Surrogate-model predictions for known or invented materials (not calculations)

Q: What does ML-r2SCAN give for Zn$_{2}$BeWN$_{4}$ (space group I$\bar{4}$)?
A: The electronic permittivity by r2SCAN is 6.38.

Q: What does ML-r²SCAN and r²SCAN+rVV10 give for Mg$_{3}$Te$_{2}$S (space group P3m1)?
A: The electronic permittivity is 4.70.

Q: What does ML-HSE06, on the structure from r²SCAN+U give for Na$_{2}$Ni$_{3}$O$_{7}$ (space group P$\bar{1}$)?
A: The electronic permittivity is 5.67.

Task: estimate the ML-r²SCAN+U and HSE06 result for Nd$_{2}$Zr$_{2}$O$_{7}$ (space group I4$_{1}$/a).
Answer: electronic permittivity 4.21

Q: What does ML-HSE06 give for LaSc$_{3}$S$_{3}$N$_{2}$ (space group Pbca)?
A: The electronic permittivity is 7.10.

Q: What does ML-HSE06 give for LiCd$_{2}$InS$_{4}$ (space group Pmn2$_{1}$)?
A: The electronic permittivity is 4.75.

Task: estimate the ML-HSE06 result for LiBiTiO$_{4}$ (space group P$\bar{1}$).
Answer: electronic permittivity 4.40

Q: What does ML-HSEsol give for Ra3Mo2O9 (space group C2/c)?
A: The electronic permittivity is 4.18.

Task: estimate the ML-HSE06 result for SrFe$_{3}$O(PO$_{4}$)$_{3}$ (space group P2$_{1}$/m).
Answer: electronic permittivity 3.33

Q: What does ML-HSE06 give for Sr$_{3}$Sc$_{4}$O$_{9}$ (space group Cc)?
A: The electronic permittivity is 3.86.

Task: estimate the ML-r²SCAN and r²SCAN+rVV10 result for Sb$_{2}$SSe$_{2}$ (space group R$\bar{3}$m).
Answer: electronic permittivity 22.0

Q: What does ML-r2SCAN give for Ba$_{2}$HTeO$_{6}$ (space group P1)?
A: The electronic permittivity is 3.72.